Machine-learning estimates for materials that may not exist (not simulated directly):

Within ML-r2SCAN+rVV10, the (010) surface of Ba2MgSb2 (space group Cmc21) (from the bulk band edges) is found to have an ionization potential of 3.15 eV. Within ML-DFT (r2SCAN), HfSi on top of Al2O3, with 4.5 O/nm² at the interface (remark: a learned potential made the glass; this method failed a lab check) is found to have an effective work function of 4.07 eV. Within ML-r2SCAN+rVV10 with HSE06 band edges, CuPd(110) on CaTiO3(001) (orthorhombic perovskite structure) is found to have an electron barrier of 0.56 eV. Carbon in an interstitial position (C(i)) in YBr3 (space group Pnma, orthorhombic) was studied in an ML model of the study of a defect (r2SCAN, against HSE06's band edges) (remark: further charges may be stable), where its defect's formation energy in mid-gap, under the growth that favours it equals 4.57 eV. C14H11LiO4 (space group P-1) was studied in ML-r2SCAN+rVV10, where its estimated band gap equals 2.80 eV. Rb3AuSn4 (space group Pmmn, orthorhombic) was studied in ML-r2SCAN+rVV10, where its mean lattice thermal conductivity with one isotope of each element at 300 K by the Boltzmann equation in r2SCAN equals 0.54 W/(m K). amorphous Mg49Sb38Ti13 oxide was studied in an ML model of a learned potential, where its density equals 4.12 g/cm³. Within ML-DFT (r2SCAN), Cu2S (space group P21, monoclinic) is found to have an estimated band gap of 0.27 eV. A gallium-on-phosphorus antisite (Ga(P)) in Sr3Ga2P4 (space group Pnnm, orthorhombic) (in the growth limit that most favours this defect) was studied in ML-r2SCAN+rVV10 with HSE06 band edges (remark: further charges may be stable), where its formation energy with Fermi level in mid gap equals 1.62 eV. Within ML-r2SCAN+rVV10, 1L GaSe in contact with TiC(100) is found to have a unrelaxed work of separation of 0.40 J/m². Within ML-DFT (r2SCAN), the HfN/Si(001) interface, with segregated As is found to have an interface energy of 1.18 J/m². Within ML-DFT (r2SCAN), Ba18In10Si5BC2 (space group Cm, monoclinic) is found to have a shear modulus of 14.5 GPa.